According to ML-r2SCAN+rVV10, V3B2(201) on a MoSi2(110) substrate, lattice match 2 (remark: this method failed a lab check) has an interface separation energy of 4.50 J/m2.
According to ML-r2SCAN+rVV10, MgO(100) on a Sr3Ti2O7(001) substrate (remark: this method failed a lab check) has an interface separation energy of 0.69 J/m2.
At the ML-r2SCAN+rVV10 level, Rh(110) on a CaZrO3(100) substrate (remark: this method failed a lab check) shows an interface separation energy of 1.86 J/m2.
According to ML-r2SCAN+rVV10, Pnma ThSe2(001) on F-43m AlAs(111)A (remark: this method failed a lab check) has an interface separation energy of 1.09 J/m2.